# Values estimated by a neural network for possibly hypothetical materials

compound	symmetry	theory	remark	estimated band-gap energy [eV]
Mo$_{2}$W$_{4}$LiNa$_{3}$Se$_{8}$	P$\bar{1}$	ML-HSE06+D3	-	1.65
V$_{4}$SrO$_{11}$	C2/m	ML-DD-r²SCANH	-	4.27
Pb$_{13}$O$_{10}$Br$_{6}$	C2/c	ML-HSE06	-	2.97
Fr2LiPaS9	C2221	ML-G0W0 with spin-orbit coupling	-	3.11
SnTe$_{3}$	P1	ML-HSE06	-	0.14
Mo$_{3}$GdBa$_{2}$O$_{7}$	Pmmm	ML-HSE06	-	0.00
SnRb$_{2}$Te$_{5}$	I4/mcm	ML-HSE06	-	1.00
Ni$_{5}$CuO$_{6}$	C2/m	ML-HSE06	-	2.82
IrLa$_{2}$I$_{2}$	P$\bar{3}$m1	ML-HSE06	-	0.00
Dy$_{6}$In$_{17}$HoO$_{36}$	P1	ML-GW (G0W0@r²SCAN)	4f levels left out	3.76
IrAs$_{4}$	C2/c	ML-HSE06	-	0.00
CuGaBa$_{2}$Ge	P$\bar{6}$2m	ML-HSE06	-	0.00
K2In2SiSe6	Cc	ML-HSE06	-	2.69
ordered Al$_{0.5}$Ga$_{0.5}$Sb	I$\bar{4}$2d	ML-HSE06	-	1.35
CdGa4O7	C2/c	ML-DD-r²SCANH with spin-orbit coupling	-	5.15
Bi$_{2}$Cu$_{3}$Rb$_{2}$Fr	R$\bar{3}$m	ML-HSE06	-	1.62
KSnO(AsO4)	Pna21	ML-HSE06	-	4.31
Pa2Mn3ZnSb2O15	P1	ML-HSE06	-	2.25
YCu16Ga8Al7Te32	P-4	ML-HSEsol	-	1.46
Np$_{2}$Zr$_{3}$H$_{3}$Cl$_{11}$O$_{5}$	P3m1	ML-DD-r²SCANH with spin-orbit coupling	-	4.15
C14H10IO	P-1	ML-HSE06	-	2.80
SnY$_{2}$Li$_{2}$Te$_{6}$	I2$_{1}$2$_{1}$2$_{1}$	ML-HSE06	-	0.68
S$_{13}$H$_{15}$AtF$_{4}$N$_{2}$	Cc	ML-HSE06	-	3.32
Cd4Se3S	P63mc	ML-HSE06	-	1.73